Estimates for ideal, clean interfaces

P3̄m1 Ag₂F(101̄0) grown on R3̄m Ba₃Nb₂O₈(011̄5) / ML-r2SCAN+rVV10 (remark: this method failed a lab check: work of separation) / interface separation energy: 0.97 J m-2
P4/nmm CaHBr(001) grown on F4̄3m ZnSe(110) / ML-r2SCAN+rVV10 / interface separation energy: 0.25 J m-2
P63/mcm Sc5Si3(0001) on I4/m Ga2Te5(100) / ML-r2SCAN+rVV10 (remark: this method failed a lab check: work of separation) / interface separation energy: 2.35 J m-2
I4/mmm MoSi₂(110) grown on I4/mmm Pr₂O₂Te(103) / ML-r2SCAN+rVV10 (remark: this method failed a lab check: work of separation) / interface separation energy: 1.37 J m-2
Fm3̄m Co₂MnSi(111) grown on C2/m TaAs₂(201̄) / ML-r2SCAN+rVV10 / interface separation energy: 3.06 J m-2
Pnma PtSi(100) grown on P2₁/c Co₂Al₉(011) / ML-r2SCAN+rVV10 / interface separation energy: 3.4 J m-2
Pm3̄m LaPb₃(111) grown on P3̄m1 SrMg₂Sb₂(0001) / ML-r2SCAN+rVV10 (remark: this method failed a lab check: work of separation) / interface separation energy: 0.8 J m-2
P2₁3 PdGa(111) grown on Immm K₂PtS₂(011) / ML-r2SCAN+rVV10 (remark: this method failed a lab check: work of separation) / interface separation energy: 0.89 J m-2
Pm3̄m Pd₃Sn(110) grown on Fddd TiSi₂(111) / ML-r2SCAN+rVV10 / interface separation energy: 3.65 J m-2
Fm3̄m DyH₂(110) grown on Pnnm Zr₂Se(100) / ML-r2SCAN+rVV10 / interface separation energy: 1.29 J m-2
P4₂/mnm RuO₂(110) grown on Fd3̄m ScNi₂(110) / ML-r2SCAN+rVV10 / interface separation energy: 4.26 J m-2
Ce(111) on an Al-ended 211 MAX-structured Nb₂AlC(0001) substrate / ML-r2SCAN+rVV10 (remark: this method has passed no lab check, and failed one on pairs that react) / work of interfacial separation per unit area: 2.79 J m-2
R3̄m Bi₃Se₄(0001) grown on Pm3̄m AuZn(111) / ML-r2SCAN+rVV10 / interface separation energy: 0.77 J m-2
Pb(001) on a wolframite-structured MgWO₄(010) substrate / ML-r2SCAN+rVV10 (remark: this method failed a lab check: a work of adhesion's change between two substrates) / work of interfacial separation per unit area: 0.34 J m-2
I4₁md NbAs(001) grown on Cmcm NbB(001) / ML-r2SCAN+rVV10 / interface separation energy: 4.68 J m-2
Fm3̄m YB₁₂(110) grown on Cmcm Pd₃S(001) / ML-r2SCAN+rVV10 / interface separation energy: 3.18 J m-2